Estimates from a network trained on simulations (not calculations)

[ML-r2SCAN+rVV10] GeS4 (#1) (remark: without LO-TO splitting): highest zone-center phonon frequency = 500 cm⁻¹
[ML-r²SCAN] crystalline Ta3AlN4–a-HfSiO4 interface (remark: a learned potential made the glass; this method failed a lab check): effective work function = 4.32 eV
[ML-r²SCAN] HfIr2Ni9 (#166) (remark: without LO-TO splitting): highest zone-center phonon frequency = 309 cm⁻¹
[ML-r²SCAN] IrPt–a-HfO2 interface (remark: a learned potential made the glass): unrelaxed work of separation = 1.61 J/m²
[ML-r²SCAN] NaNdF4 (#1): bulk modulus = 79 GPa
[ML-HSE06] CsK2Eu3S6 (#11): estimated band gap = 0.70 eV
[ML-r2SCAN+rVV10] SrZn2F6 (#162): formation energy = -3.15 eV per atom
[ML-r²SCAN] ScRuRhSi2 (#119), Si–Rh exchange defect, charge: 0: energy to exchange two nearby atoms = 2.40 eV
[ML-r²SCAN] Zr4P2O13 (#5), neutral oxygen vacancy defect (Vac_O), O-rich regime: formation energy = 4.44 eV
[ML-r2SCAN+rVV10 with HSE06 band edges] cubic CuCl(110) on a tetragonal SnO2(110) substrate: valence offset (film less substrate) = 2.45 eV
[ML-r2SCAN with HSE06 band edges] potassium antimony hexafluoride (#139), antimony interstitial (Sb_i) (remark: further charges may be stable): transition level above valence band (0/-1) = 6.01 eV
[ML-r2SCAN+rVV10] AsTe (#160), absolute temperature 300 K: isotopically pure lattice thermal conductivity = 2.09 W/(m K)
[ML-r2SCAN with HSE06 band edges] In4Hf3O12 (P1), Al on In's site, in the growth that favours it most (remark: further charges may be stable): formation energy with Fermi level in mid gap = 0.80 eV
[ML-r2SCAN+rVV10] Ag(001)/ReB2(11−20) interface (remark: this method failed a lab check): work of separation = 2.79 J/m²
[ML-r2SCAN+rVV10] ZrTe2/1L-Bi2Te3: unrelaxed work of separation = 0.25 J/m²
[an ML model of a dielectric-dependent hybrid with spin–orbit coupling] β-Al1.5In0.5O3/β-In0.5Ga1.5O3 heterojunction, strained to β-Al0.75In0.5Ga0.75O3 (010) (remark: this method failed a lab check): electron barrier from the first layer into the second = -1.25 eV
[ML-r²SCAN] ErSb/InGaP2(001): interface energy = 0.02 J/m²
[ML-r2SCAN on a learned potential's paths] Fe3Co20Zn6 (#225), cobalt diffusion via vacancies, path: the easiest: migration barrier = 1.06 eV
[an ML model of the study of adsorption in HSE06 (starting from r2SCAN's structures)] CsUTiTe5 (#51), (001) surface: adsorption energy of H2O by HSE06 = -0.28 eV
[ML-HSE06] Li2ZnTiO4 (#31), (111) surface, from the bulk band edges: ionization potential = 7.21 eV
[ML-HSE06] Eu4LuSn3S12 (#26): estimated band gap = 0.04 eV
[ML-r2SCAN with HSE06 band edges] TbBi2O4Br (#123), selenium-on-bromine substitution (Se_Br) (remark: further charges may be stable; 4f levels left out): transition level above valence band (0/-1) = 1.04 eV
[an ML model of a dielectric-dependent hybrid with spin–orbit coupling] Sr0.5Pb0.5HfO3/AgTaO3 heterojunction, strained to SrTiO3 (001) (remark: this method failed a lab check): electron barrier from the first layer into the second = -1.03 eV
[ML-r2SCAN+rVV10 with HSE06 band edges] cubic YB6(111)/trigonal Si3N4(10-10) Schottky contact (remark: this method failed a lab check): electron barrier = 3.92 eV